Estimated by a model fitted to DFT

compound	functional	remark	result
Al(001) on NiGe(011) (MnP structure)	ML-predicted r2SCAN+rVV10	this method has passed no lab check, and failed one on pairs that react	interfacial cleavage energy 2.04 J m⁻²
P63/mmc AlTi4N3(0001) on P21 HfZrO4(102) [ferroelectric hafnia (210)]	ML-predicted r2SCAN+rVV10	this method failed a lab check: work of separation	work of separation (WoS) 2.43 J m⁻²